Estimates, from a fitted model

For each compound: ML-estimated formation enthalpy [eV/atom]; ML-estimated highest phonon frequency [cm^-1]; ML-estimated thermal conductivity λ [W/m·K]
MnK3Br3O11, -0.84 818 1.10
Ag2Sb, 0.01 147 25.3
NiAl4, -0.32 386 39.5
MoI6 (R-3, #148), -0.17 256 0.84
TiPb2O6, -1.70 740 8.1
Te3Ru, -0.34 234 5.7
Cs4TeI8, -1.14 148 0.326
germanous oxide, -1.41 571 6.4
WCaS4, -1.08 482 2.04
Cd6Ti3Cs2Sb2O16, -2.03 808 1.10
Pb3MgTa2O9, -2.37 832 1.46
rubidium ditungstate, -2.31 956 1.45
La2CaTeO6, -2.94 687 1.52
Cu0.92Co1.9458Ti0.1242S4, -0.55 406 4.64
Cl3N, 0.09 995 1.58
GaFeNi2, -0.26 245 41.7
samarium orthoantimonate, -2.66 749 5.2
Bi12.92Sm1.5ReO24.08, -1.54 701 1.01
LaSI, -2.22 275 1.03
CeTeBr, -1.95 174 1.09
DySe2, -1.73 209 11.6
YCs2TeBr9, -1.47 220 0.299
AuZr, -0.59 178 36.9
GdMg0.21P1.79 (Pnma, #62), -1.22 403 1.77
BiP2, -0.05 390 3.55
Y2Bi, -0.82 163 7.0
NbTiN3, -1.26 772 7.9
Cs2AgYBr6, -1.90 200 0.364
YCr3B, -0.16 551 11.3
GdKO2, -3.00 449 4.79
Sr0.2Y0.8CoO2.968, -2.57 677 4.30
Zr0.873Er0.097Se2 (P-3m1), -1.51 257 3.69